Estimates for ideal, clean interfaces

| Compound | Theory | Work of separation [J m-2] |
|---|---|---|
| bcc Li(110)/cubic LaB6(111) junction | surrogate r2SCAN+rVV10 | 1.4 |
| tetragonal Zr2Si(101)/tetragonal Ti4O5(100) junction | surrogate r2SCAN+rVV10 | 2.76 |